Estimated by a model fitted to DFT

ZnO, Cᵢ–Al(Zn) pair by ML-estimated HSE → binding energy (positive if they attract) (Al_Zn(+1) + C_i(+2) → Al_Zn–C_i(+3)) -1.2 eV
rhombohedral perovskite LaAlO₃, Coᵢ–Na(La) pair by estimated HSE → binding energy (positive if they attract) (Na_La(-1) + Co_i(+3) → Na_La–Co_i(+2)) 1.54 eV
sinoite (Si₂N₂O), La(Si)–Ge(Si) pair by surrogate HSE (remark: shallow levels aren't counted) → transition level above valence band (-1/-2) 6.25 eV
Cu2O (Pn-3m), Sr on Cu's site next to interstitial Na by ML-HSE → binding energy (positive if they attract) (Fermi level at mid-gap) -0.85 eV
anatase TiO₂, Niᵢ–Mnᵢ pair by ML-predicted HSE → binding energy (positive if they attract) (between neutral defects) 0.3 eV
hexagonal BN, O(N)–Mn(B) pair by estimated HSE → binding energy (positive if they attract) (Mn_B(0) + O_N(+1) → Mn_B–O_N(+1)) 1.34 eV
HfZrO₄ (Pc), Fe(Hf)–B(Zr) pair, an ordered alloy by ML-HSE → binding energy (positive if they attract) (B_Zr(-2) + Fe_Hf(-3) → B_Zr–Fe_Hf(-5)) -0.1 eV
m-ZrO₂, Feᵢ–V(O) pair by ML-HSE → binding energy (positive if they attract) (Fermi level at the host's own trapped hole's level) -0.81 eV
rutile SnO₂, Mnᵢ migration, neutral charge state by estimated HSE → migration barrier 0.36 eV
SiC (P63mc), Y migration by the vacancy mechanism, 4H, on C's site, paired with a vacancy of C, charge -2 by ML-predicted r²SCAN → migration barrier 4.23 eV
GaN, Fᵢ–Sn(Ga) pair by estimated HSE (remark: shallow levels aren't counted) → transition level above valence band (+2/0) 0.12 eV
alpha-quartz GeO₂, Y(Ge)–Be(Ge) pair by estimated HSE (remark: shallow levels aren't counted) → transition level above valence band (0/-1) 2.36 eV
theta-Al₂O₃, Y(Al)–S(O) pair by ML-predicted HSE → binding energy (positive if they attract) (S_O(+3) + Y_Al(+1) + h⁺ → S_O–Y_Al(+5)) 0.98 eV
zinc-blende SiGe (F-43m), Li on Ge's site next to a vacancy of Ge, an ordered alloy by surrogate HSE (remark: shallow levels aren't counted) → transition level above valence band (0/-1) 0.17 eV
diamond-cubic Ge (Fd-3m), Sn on Ge's site next to interstitial Co by ML-predicted HSE → binding energy (positive if they attract) (Fermi level at the conduction band's bottom) -0.02 eV
wurtzite BeO, Asᵢ migration, 5+ charge state by estimated HSE → migration barrier 3.49 eV
diamond cubic Si (Fd-3m), P on Si's site next to interstitial Na by estimated HSE → binding energy (positive if they attract) (between neutral defects) 0.07 eV
AlN, Feᵢ–In(Al) pair by ML-predicted HSE → binding energy (positive if they attract) (In_Al(0) + Fe_i(+3) → In_Al–Fe_i(+3)) 0.01 eV
α-quartz SiO₂, Nᵢ–Sr(Si) pair by ML-estimated HSE (remark: shallow levels aren't counted) → transition level below conduction band (-2/-3) 1.9 eV
C54 TiSi₂, vacancy-mediated C diffusion on the Ti sublattice by ML-r²SCAN → migration barrier 3.44 eV
hafnon (HfSiO₄), Ni(Hf)–Cl(O) pair by ML-HSE (remark: shallow levels aren't counted) → transition level above valence band (+1/0) 1.28 eV
α-SnO (P4/nmm), P on Sn's site next to interstitial Cu by surrogate HSE → binding energy (positive if they attract) (between neutral defects) 1.1 eV
monoclinic HfO₂, Lu(Hf)–I(O) pair by ML-predicted HSE → binding energy (positive if they attract) (Fermi level at mid-gap) 0.57 eV
2H-WSe₂, V(W)–C(Se) pair by ML-predicted HSE → binding energy (positive if they attract) (C_Se(0) + v_W(0) → C_Se–v_W(0)) 1.19 eV
GaP (F-43m), B migration by the interstitial mechanism, zinc-blende, charge +3 by ML-r²SCAN → migration barrier 1.06 eV
hexagonal La2O3 (P-3m1), C on La's site next to interstitial O by estimated HSE → binding energy (positive if they attract) (Fermi level at the conduction band's bottom) -0.59 eV
β-Si3N4 (P63/m), La on Si's site next to Ti on Si's site by ML-HSE (remark: shallow levels aren't counted) → transition level above valence band (-1/-2) 4.24 eV
InP, Se(P)–F(P) pair by ML-estimated HSE → binding energy (positive if they attract) (F_P(0) + Se_P(+1) → F_P–Se_P(+1)) 0.48 eV
GaAs, Mo(Ga)–B(Ga) pair by surrogate HSE → binding energy (positive if they attract) (B_Ga(0) + Mo_Ga(+1) → B_Ga–Mo_Ga(+1)) 0.05 eV
bixbyite In₂O₃, Cᵢ migration, 2+ charge state by surrogate r²SCAN → migration barrier 1.68 eV
zircon-type ZrSiO₄, vacancy-mediated Ga diffusion on the O sublattice, 1- charge state by ML-estimated HSE → migration barrier 3.57 eV
zinc-blende AlAs (F-43m), vacancy of As next to interstitial Mn by ML-estimated HSE → binding energy (positive if they attract) (v_As(0) + Mn_i(+1) → v_As–Mn_i(+1)) 1.72 eV